Approximate values from a learned model for possibly hypothetical materials.

ML-r2SCAN+rVV10 predicts that TlSn2Ge3 (P-3m1, #164) has an estimated energy gap of 0.00 eV.
ML-r2SCAN+rVV10 gives Rb2(OH)I (P4mm, #99) a formation energy from the elements of -1.55 eV/atom.
ML-r2SCAN+rVV10 with HSE06 band edges gives a vacancy on the Zn sublattice (V_Zn) in ZnPtS2 (R-3, #148) (remark: further charges may be stable) an acceptor ionization energy (0/−) of 0.31 eV.
ML-DFT (r2SCAN) predicts that ScNiIO6 (P312, #149) has a valence-band hole effective mass of 7.7 mₑ.
ML-r2SCAN+rVV10 gives P21/c MoO2(010) on P2/c ScNbO4(010) (remark: this method failed a lab check) an interface separation energy of 1.22 J m-2.
ML-hybrid DFT (HSE06) predicts that an As-on-Si substitution (As_Si) in TiFeRuSi (F-43m, #216) (remark: further charges may be stable) has a (+/0) level relative to the valence band maximum of 1.28 eV.
ML-r2SCAN+rVV10 gives amorphous Ag38S38Se24 (remark: a learned potential made the glass) a ΔE_f of 0.02 eV/atom.
ML-r2SCAN on a learned potential's paths predicts that Ge diffusion via vacancies in Fe6CoGe (R3m, #160) (path: the easiest) has a migration barrier E_m of 1.19 eV.
ML-DFT (r2SCAN) predicts that TiCoAgZn (F-43m) has a modulus of rigidity (G) of 48.3 GPa.
ML-DFT (r2SCAN) gives a K3Ba2AgF12(10-10) slab (P31m, #157) a surface energy γ of 0.31 J m-2.
ML-r2SCAN+rVV10 gives Ga3Ge4Bi5Mo3As (C2) a formation energy from the elements of 0.04 eV/atom.
ML-DFT (r2SCAN) predicts that Y on AlGaAs2(110) has an energy per unit interface area of -2.97 J m-2.
ML-r2SCAN+rVV10 predicts that the monolayer TiS3/PtTe2 interface has a rigid work of separation of 0.34 J m-2.
ML-DFT (r2SCAN) predicts that the a-SiO2/a-HfO2 interface with Lu–Zr oxide interlayer (cation ratio 50:50) (remark: a learned potential made the glass; this method failed a lab check; the HfO2 is largely crystalline) has a shift in threshold voltage of -0.143 V.
ML-DFT (r2SCAN) gives SrMnN2 (Pbca, #61) a bulk modulus B_0 of 94 GPa.
ML-DFT (r2SCAN) gives NdRh3Si2 (Imma, #74) (remark: 4f levels left out) an estimated energy gap of 0.00 eV.
ML-DFT (r2SCAN) gives an AgB2AsO6(10-1) slab (C2/c, #15) (from the bulk band edges) an ionization potential (IP) of 6.92 eV.
ML-hybrid DFT (HSE06) gives Sc3PdSi3 (Pnma, #62) an estimated energy gap of 0.00 eV.
ML-DFT (r2SCAN) predicts that Na4PbPdO6 (C2, #5) has a valence-band hole effective mass of 4.7 mₑ.
ML-hybrid DFT (HSE06) predicts that Zn2Mn3O8 (C2/m) has an estimated energy gap of 3.15 eV.
ML-r2SCAN with HSE06 band edges gives a C-on-O substitution (C_O) in Ba(BrO3)2·H2O (C2/c, #15) (remark: further charges may be stable) an acceptor ionization energy (0/−) of 3.67 eV.
ML-r2SCAN+rVV10 predicts that Ga32GeBi30Te (Pmm2, #25) has a modulus of rigidity (G) of 24.2 GPa.
ML-hybrid DFT (HSE06) gives Cs4Ba2Ge3As3P3 (C2/c, #15) an estimated energy gap of 1.83 eV.
ML-HSE06 + SOC gives the GaAsP (56.25% P)/In0.25Al0.75As0.6875Sb0.3125 heterojunction grown on Ge(110) (remark: this method failed a lab check) a CBO (second layer relative to the first layer) of -0.21 eV.